crystal & symmetry & functional & result \\
\hline
Re4SbTe5MoAu & #2 & ML-DFT (r2SCAN) & estimated energy gap 0.46 eV \\
LaSn & #63 & ML-PBEsol+SOC & room-temperature resistivity 56 uOhm cm \\